Approximate values from a learned model for possibly hypothetical materials (not first-principles results)

Task: estimate the ML-r²SCAN with HSE06 band edges result for the MgGa2/β-Ga2O3 (001) metal-semiconductor junction (remark: this method failed a lab check).
Answer: electron Schottky barrier 0.09 eV

Q: What does ML-r²SCAN with HSE06 band edges give for the WB/Si (001) metal-semiconductor junction (remark: this method failed a lab check)?
A: The electron Schottky barrier is 0.58 eV.

Task: estimate the ML-r²SCAN with HSE06 band edges result for the PtIn2/ZnO (0001) metal-semiconductor junction (remark: this method failed a lab check).
Answer: electron Schottky barrier -0.26 eV

Q: What does ML-r²SCAN with HSE06 band edges give for the AuZn/diamond (110) metal-semiconductor junction (remark: this method failed a lab check)?
A: The electron Schottky barrier is 4.13 eV.

Task: estimate the ML-r²SCAN with HSE06 band edges result for the VPd2/F-terminated diamond (001) metal-semiconductor junction (remark: this method failed a lab check).
Answer: electron Schottky barrier 1.04 eV

Q: What does ML-r²SCAN with HSE06 band edges give for the MgY/ZnO (0001) metal-semiconductor junction (remark: this method failed a lab check)?
A: The electron Schottky barrier is -0.04 eV.

Q: What does ML-r²SCAN with HSE06 band edges give for YC2 on Si(001) (remark: this method failed a lab check)?
A: The electron Schottky barrier is 0.29 eV.

Task: estimate the ML-r²SCAN with HSE06 band edges result for Au3In on GaN(000-1) (remark: this method failed a lab check).
Answer: electron Schottky barrier 1.98 eV